These calculated values have been blurred a little, so none is exact.

With approximate r2SCAN meta-GGA, the formation energy ΔEf per vacancy for Mo migration by the vacancy mechanism in Ni (Fm-3m, fcc, on Ni's site, paired with a vacancy of Ni) is about 1.37 eV.
Approximate r2SCAN meta-GGA predicts the formation energy ΔEf per vacancy for Ga migration by the vacancy mechanism in Ir (Fm-3m, fcc, on Ir's site, paired with a vacancy of Ir) to be about 1.9 eV.
The table lists the approximate r2SCAN meta-GGA formation energy ΔEf per vacancy for vacancy-assisted diffusion of substitutional W on Rh sites in fcc metallic rhodium as 2.00 eV.
The approximate r2SCAN meta-GGA functional places the formation energy ΔEf per vacancy for vacancy-assisted diffusion of substitutional Ga on Mo sites in bcc molybdenum at 2.74 eV.
As for Ti migration by the vacancy mechanism in Ta (Im-3m, bcc, on Ta's site, paired with a vacancy of Ta), the formation energy ΔEf per vacancy with approximate r2SCAN meta-GGA comes out at about 2.9 eV.
